Estimates for ideal, clean interfaces

Calculations on orthorhombic TaNi3 (100) deposited on cubic LiGa (111) with estimated r2SCAN+rVV10 yield an ideal work of separation (W_sep) of 2.2 J/m2.
With estimated r2SCAN+rVV10, we obtain for hexagonal TaSi2 (10-10) deposited on cubic BaS (100) (remark: this method failed a lab check: work of separation) an ideal work of separation (W_sep) of 1.1 J/m2.
With estimated r2SCAN+rVV10, we obtain for C2/m Ni3Sn4(100) on C2/m Sr2Ru3O10(100) an ideal work of separation (W_sep) of 1.7 J/m2.
With estimated r2SCAN+rVV10, we obtain for Pt(111) on NiGe(210) (MnP structure) (remark: this method has passed no lab check, and failed one on pairs that react) a separation work of 3.4 J/m2.
Calculations on cubic LaSb (100) deposited on cubic BAs (110) with estimated r2SCAN+rVV10 (remark: this method failed a lab check: work of separation) yield an ideal work of separation (W_sep) of 0.9 J/m2.
Calculations on cubic PdCu3 (110) deposited on cubic Th (100) with estimated r2SCAN+rVV10 yield an ideal work of separation (W_sep) of 3.8 J/m2.
With estimated r2SCAN+rVV10, we obtain for Pm-3m MgAu(110) on Fm-3m Al(100) an ideal work of separation (W_sep) of 1.9 J/m2.
With estimated r2SCAN+rVV10, we obtain for hexagonal TaSi2 (0001) deposited on cubic LiI (110) (remark: this method failed a lab check: work of separation) an ideal work of separation (W_sep) of 0.8 J/m2.
With estimated r2SCAN+rVV10, we obtain for P4/mmm MnIr(110) on Cmcm YGe3(010) an ideal work of separation (W_sep) of 3.6 J/m2.
Calculations on hexagonal WC (10-10) deposited on tetragonal NbIr (101) with estimated r2SCAN+rVV10 yield an ideal work of separation (W_sep) of 5.1 J/m2.
With estimated r2SCAN+rVV10, we obtain for hexagonal NbB2 (11-20) deposited on orthorhombic BaH2 (001) (remark: this method failed a lab check: work of separation) an ideal work of separation (W_sep) of 1.3 J/m2.
With estimated r2SCAN+rVV10, we obtain for I4/m Nb4N5(001) on P-3m1 Ni2In3(01-11) an ideal work of separation (W_sep) of 1.9 J/m2.
Calculations on cubic Ni3Si (111) deposited on tetragonal NbP (001) with estimated r2SCAN+rVV10 yield an ideal work of separation (W_sep) of 4.4 J/m2.
With estimated r2SCAN+rVV10, we obtain for K(110) on CaTiO3(100) (orthorhombic perovskite structure) (remark: this method failed a lab check: a work of adhesion's change between two substrates) a separation work of 0.7 J/m2.
Calculations on cubic HoHg (110) deposited on rhombohedral Ni3C (01-12) with estimated r2SCAN+rVV10 yield an ideal work of separation (W_sep) of 3.4 J/m2.
Calculations on orthorhombic TiB (101) deposited on tetragonal PtS (110) with estimated r2SCAN+rVV10 (remark: this method failed a lab check: work of separation) yield an ideal work of separation (W_sep) of 4.7 J/m2.